Q: What does ML-r2SCAN+rVV10 with HSE06 band edges give for a hexagonal NbAu2(11-20) contact to Ca3As14(010) (P2_1/c) (remark: this method failed a lab check)?
A: The electron barrier is 1.1 eV.